Machine-learning estimates for known or invented materials (not first-principles results):

When FeWB glass (atomic ratio Fe:W:B = 77:8:15) is calculated with ML-DFT-r2SCAN (remark: a learned potential made the glass; the modulus is about 15% above a fully relaxed glass's), the elastic modulus is 169 GPa. When amorphous AgPSe (atomic ratio Ag:P:Se = 12:10:78) is calculated with ML-r2SCAN+rVV10 (remark: a learned potential made the glass), the elastic modulus is 19 GPa. When amorphous GeSbSe (atomic ratio Ge:Sb:Se = 36:39:25) is calculated with ML-r2SCAN+rVV10 (remark: a learned potential made the glass), the elastic modulus is 37 GPa. When NiAuP glass (atomic ratio Ni:Au:P = 51:31:18) is calculated with ML-DFT-r2SCAN (remark: a learned potential made the glass; the modulus is about 15% above a fully relaxed glass's), the elastic modulus is 81 GPa. We ran ML-r2SCAN+rVV10 on amorphous Zn21.9W14O64 (remark: a learned potential made the glass) and found that its elastic modulus is 55 GPa. When amorphous Zr–Zn–O–N (26.5 at.% Zr, 17 at.% Zn, 29.4 at.% O and 27.1 at.% N) is calculated with ML-r2SCAN+rVV10 (remark: a learned potential made the glass), the elastic modulus is 129 GPa. We ran ML-r2SCAN+rVV10 on amorphous GaSe (atomic ratio Ga:Se = 36:64) (remark: a learned potential made the glass) and found that its elastic modulus is 32 GPa. When amorphous La–Y–O–N (30.1 at.% La, 11.1 at.% Y, 52.3 at.% O and 6.5 at.% N) is calculated with ML-r2SCAN+rVV10 (remark: a learned potential made the glass), the elastic modulus is 79 GPa. When amorphous Si74Mg26 oxynitride with 25% N is calculated with ML-r2SCAN+rVV10 (remark: a learned potential made the glass), the elastic modulus is 116 GPa. When amorphous Ga60Hf33P7 oxide is calculated with ML-r2SCAN+rVV10 (remark: a learned potential made the glass), the elastic modulus is 114 GPa. We ran ML-r2SCAN+rVV10 on amorphous Si41K33P17Na9 oxide (remark: a learned potential made the glass) and found that its elastic modulus is 34 GPa. When amorphous Si–Zr–Hf–O–N (23.9 at.% Si, 5.5 at.% Zr, 5.2 at.% Hf, 57.5 at.% O and 7.8 at.% N) is calculated with ML-r2SCAN+rVV10 (remark: a learned potential made the glass), the elastic modulus is 92 GPa.